| Crystal | Symmetry | Functional | Result |
|---|---|---|---|
| In₄SnTe₇ | P3₁21, no. 152 | ML-hybrid DFT (HSE06) | predicted band gap 1.5 eV |
| beta-NaFeO2-type lithium indium diselenide | - | ML-DFT (r2SCAN) | mean lattice thermal conductivity with one isotope of each element at 300 K by the Boltzmann equation in r2SCAN 5 W/(m K) |